Estimates, from a fitted model

Columns: ML-estimated linear thermal expansion coefficient [10⁻⁶ K⁻¹]; ML-estimated atomic volume Ω [Å³]; ML-estimated melting point [K]; ML-estimated incompressibility [GPa]
CrAgSe1.88Te0.12 | 10, 20.9, 1200, 58
B₄O₄Os | 6.9, 10.59, 1400, 129
Ti2In2O7 | 9, 11.31, 1800, 207
CaC2Cl2(OF)6 | 34, 15.98, 310, 10.0
Ga₃Ti₂Zr | 11, 17.01, 1700, 112
ClZn | 32, 24.3, 560, 18.0
Cl₃N | 37, 25.0, 190, 6.8
CaCeP₂ | 12, 24.4, 1900, 69
Hf2SC0.97B0.03 | 8.0, 14.70, 3100, 203
HoSe₂Tl | 15, 28.3, 1600, 42.8
CuP | 13, 15.09, 980, 99
Ga₁₃N₂ (#166) | 15, 18.09, 560, 68
Sn₀.₉₇Zn₀.₀₃ | 18, 28.1, 490, 49.9
Co₂Nb₃O₁₅PrSi₂ | 7.1, 11.91, 1600, 134
Fe2N0.2632O0.3948C0.262 | 16, 10.35, 1300, 172
LaCr₀.₉₃Mg₀.₀₇O₃ | 9, 11.72, 2700, 184